Output of a DFT surrogate for real and hypothetical materials

Sr0.5Pb0.5HfO3/YInO3 on PbHf0.25Ti0.75O3(001) by an ML model of a dielectric-dependent hybrid+SOC (remark: this method failed a lab check) => conduction-band offset (second layer minus the first layer) 0.2 eV
VRh on Ge(110) by ML-r²SCAN => specific interfacial energy 0.2 J m-2
(10-14)-oriented Ru4CN3 surface (R-3m, no. 166) by ML-RPBE => ΔE_O (RPBE) 0.1 eV
MgMn9Al4Si7 (P4/mmm), Mn migration by the interstitial mechanism, path: the easiest by ML-r²SCAN on a learned potential's paths => Em 0.9 eV
Mo8Mg16Ca7SrN32 (Pmc21, no. 26) by ML-r²SCAN (remark: without LO-TO splitting) => maximum zone-center phonon frequency (no LO-TO splitting) 933 cm-1
Ti6VS12 (C2/m), (001) surface by ML-r²SCAN => surface energy γ 0.4 J m-2
Sb2(SeO3)3 (P21/c) by ML-r²SCAN => mean κ_lat at room temperature with no phonon–isotope scattering (r2SCAN phonon BTE) 1.1 W m⁻¹ K⁻¹
amorphous SiO2/HfO2 with an oxide layer of 75% Zr and 25% Li by ML-r²SCAN (remark: a learned potential made the glass; this method failed a lab check; the HfO2 is largely crystalline) => threshold-voltage change (ΔVTH) -0.36 V